Surrogate-model predictions for materials that may not exist (not calculations)

monoclinic CuYBaSe3 [P21/m] / ML-r2SCAN / electronic permittivity by r2SCAN: 6.40
orthorhombic Al10Be7Sb7Te12 [Pmm2] / ML-r2SCAN / electronic permittivity by r2SCAN: 8.4
trigonal lithium zirconium nitride [P-3m1] / ML-r2SCAN / electronic permittivity by r2SCAN: 6.84
rhombohedral CoFeZn3O6 [R3m] / ML-r2SCAN+U and HSE06 / electronic permittivity: 4.54
hexagonal ordered Ta0.5Nb1.5S3 [P6322] / ML-r2SCAN and r2SCAN+rVV10 / electronic permittivity: 16.2
trigonal CrErF6 [P312] / ML-HSE06 / electronic permittivity: 2.22
monoclinic Cu2Mn3La3AcO11 [C2] / ML-HSE06 / electronic permittivity: 5.45
rhombohedral ZrNiO3 [R3c] / ML-HSE06, on the structure from r2SCAN+U / electronic permittivity: 4.54